Surrogate-model predictions

| Formula | Space group | Case | Method | Remark | Result |
|---|---|---|---|---|---|
| β-Ga2O3 | - | Zn substituting for Ga beside In in place of one Ga atom | ML-predicted HSE06 | shallow levels aren't counted | location of ε(0/-1) above the valence band edge 0.98 eV |
| tungstenite (WS2) | P63/mmc | complex of an extra K atom between lattice sites and Zn substituting for W at nearest-neighbour separation | ML-estimated HSE06 | shallow levels aren't counted | ε(0/-1) − E_V 0.2 eV |
| silicon | - | 1NN complex of Sc at a site normally held by Si with Ga on the Si sublattice | surrogate HSE06 | shallow levels aren't counted | thermodynamic 0/-1 level above the valence band 0.74 eV |
| alpha-quartz SiO2 | - | As_O-Mg_Si pair | ML-predicted HSE06 | shallow levels aren't counted | energy of the -2/-3 transition above the valence band top 6.12 eV |